Neural-network predictions for real and hypothetical materials (not first-principles results):

monoclinic H3 I1 La5 N3 S1 in C2/c, #15 | ML-r²SCAN+rVV10 | CBM effective mass: 1.41 m0
triclinic Br4 Cu4 I4 Rb4 Ti1 Zr1 in P1, #1 | ML-r²SCAN+rVV10 | CBM effective mass: 2.8 m0